ML estimates for real and hypothetical materials:

| Crystal | Space group | Functional | Longitudinal speed of sound [km s⁻¹] |
|---|---|---|---|
| Sc4SbRh2Se3 | Pmmm | ML-r²SCAN | 4.9 |
| CdMgPt | Pnma, no. 62 | ML-r²SCAN | 3.8 |
| TaV6CuPd6 | P4/mbm, no. 127 | ML-r²SCAN | 5.2 |
| CaNiGe | Pnma | ML-r²SCAN | 5.0 |
| Ti2RuCu | P4/mmm, no. 123 | ML-r²SCAN | 6.0 |
| La3Rh2Ge4 | C2/m | ML-r²SCAN | 4.3 |
| NbRh5Ga4 | P4/mmm | ML-r²SCAN | 5.7 |
| Ca2PtZn6 | P-3m1, no. 164 | ML-r²SCAN | 3.8 |
| Te2Er3Al5Sn | P-6m2, no. 187 | ML-r²SCAN | 4.3 |
| HfTiPd4Al2 | P4/mmm | ML-r²SCAN | 4.9 |
| V2Pd | P4/nmm, no. 129 | ML-r²SCAN | 5.4 |
| Ca3Cu4Si2 | Cmmm, no. 65 | ML-r²SCAN | 5.0 |
| Ca4Hf3ScMn6Si8Ag2 | P-3m1, no. 164 | ML-r²SCAN | 5.3 |
| Sr3As3N7 | P2/c, no. 13 | ML-r²SCAN | 5.2 |
| CoMo5Si2 | P-4m2 | ML-r²SCAN | 7.1 |
| MgSb3(PO4)6 | P1, no. 1 | ML-r2SCAN+U | 5.6 |